These calculated values have been blurred a little, so none is exact.

Question: For the Hf_Zr–Ta_Zr complex in monoclinic zirconia (P2₁/c, no. 14), what is the charge-state transition level (+/0) referenced to the VBM in approximate r2SCAN? Answer: about 4.19 eV.
For reference, the approximate PBE0 charge-state transition level (0/2−) referenced to the VBM for F on O's site next to La on Hf's site in monoclinic HfO2 (P21/c) is 6.16 eV.
We consider the Al_Ga–S_O complex in monoclinic gallium oxide (remark: the host may rearrange around Al_Ga–S_O(+4)), for which the approximate r2SCAN charge-state transition level (4+/2+) referenced to the VBM is about 0.77 eV.
For Al on Zn's site next to interstitial H in InGaZnO4 (P2/m, an ordered alloy) (remark: at or just beyond a band edge in HSE06), the approximate HSE06 charge-state transition level (2+/0) referenced to the VBM is 2.96 eV.
Going by approximate HSE06, the charge-state transition level (−/3−) referenced to the VBM for the Mg_In–V_In complex in bixbyite indium oxide should be 2.50 eV.
In this work, the charge-state transition level (0/−) referenced to the VBM for the B_C–O_C complex in 4H-silicon carbide at the approximate HSE06 level is 2.55 eV.
The approximate r2SCAN data give the charge-state transition level (+/0) referenced to the VBM for the V_Al–Hᵢ complex in aluminum arsenide (remark: v_Al–H_i can rearrange into a lower defect) as -0.17 eV.
In approximate PBE0, the charge-state transition level (0/−) referenced to the VBM associated with the Al_Si–V_O complex in hafnium silicate (I4₁/amd, no. 141) is 4.60 eV.
If you need the charge-state transition level (2+/+) referenced to the VBM for Sr on Hf's site next to Ta on Hf's site in monoclinic HfO2 (P21/c) (remark: the host may rearrange around Sr_Hf–Ta_Hf(+2); the host may rearrange around Sr_Hf–Ta_Hf(+1)), approximate r2SCAN gives about -0.54 eV.
Within approximate PBE0, the charge-state transition level (+/0) referenced to the VBM for the Y_Hf–V_O complex in monoclinic hafnium oxide comes to about 4.38 eV.
In this work, the charge-state transition level (+/2−) referenced to the VBM for the V_O–V_Ti complex in anatase titanium dioxide (I4₁/amd, no. 141) (remark: the host may rearrange around v_O–v_Ti(+1)) at the approximate r2SCAN level is 0.70 eV.
Next is Cl on S's site next to O on S's site in 2H-WS2 (P63/mmc), where approximate HSE06 puts the charge-state transition level (+/0) referenced to the VBM at about 1.15 eV.
Property: charge-state transition level (+/0) referenced to the VBM; system: O vacancy in cubic Y2O3 (Ia-3); approximate HSE06 value: 4.33 eV.
For the N_O–Y_Hf complex in hafnium oxide (Pca2₁, no. 29), we find the approximate PBE0 charge-state transition level (+/0) referenced to the VBM to be about 2.4 eV.
The approximate HSE06 functional places the charge-state transition level (+/0) referenced to the VBM for the B_Ga–Se_As complex in gallium arsenide (remark: at or just beyond a band edge in HSE06) at about 1.42 eV.
According to approximate HSE06, the charge-state transition level (+/0) referenced to the VBM for the Ga_Si–Kᵢ complex in quartz (silica) (P3₂21, no. 154) equals about 0.94 eV.
